Calculated results with some random noise added

At the approximate HSE level, the complex formed by the boron vacancy and boron-site silicon in h-BN in P6$_{3}$/mmc (remark: v_B can rearrange into a lower defect) shows an E$_{bind}$ (> 0 is attractive) for Si$_{B}^{+1}$ + V$_{B}^{-1}$ ⇌ (Si$_{B}$-V$_{B}$)$^{0}$ of 2.37 eV. At the approximate HSE level, the complex formed by a copper interstitial defect and a germanium substitutional in c-Si shows an E$_{bind}$ (> 0 is attractive) for Fermi energy at mid-gap of 0.31 eV. According to approximate HSE, the complex formed by the indium vacancy and indium-site silicon in CuAu-I ordered InGaAs$_{2}$ in P-4m2 (long-range-ordered alloy) (remark: v_In can rearrange into a lower defect) has an E$_{bind}$ (> 0 is attractive) for neutral pair from neutral constituents of 1.02 eV. According to approximate HSE, the complex formed by a boron substitutional and an arsenic substitutional in diamond-cubic Ge in Fd-3m has an E$_{bind}$ (> 0 is attractive) for Fermi energy at the valence band edge of 0.16 eV. At the approximate HSE level, the complex formed by aluminum-site lithium and aluminum-site germanium in wurtzite AlN shows an E$_{bind}$ (> 0 is attractive) for Ge$_{Al}^{+1}$ + Li$_{Al}^{-1}$ ⇌ (Ge$_{Al}$-Li$_{Al}$)$^{0}$ of 0.34 eV. At the approximate HSE level, the complex formed by a hydrogen interstitial defect and phosphorus-site sulfur in zinc-blende GaP in F-43m shows an E$_{bind}$ (> 0 is attractive) for neutral pair from neutral constituents of 2.41 eV. According to approximate HSE, Mg on Al's site next to N on O's site in θ-Al2O3 in C2/m has an E$_{bind}$ (> 0 is attractive) for Mg$_{Al}^{-1}$ + N$_{O}^{0}$ ⇌ (Mg$_{Al}$-N$_{O}$)$^{-1}$ of -0.45 eV. At the approximate HSE level, the complex formed by a hydrogen interstitial defect and zinc-site aluminum in zinc-blende ZnS shows an E$_{bind}$ (> 0 is attractive) for neutral pair from neutral constituents of 3.05 eV.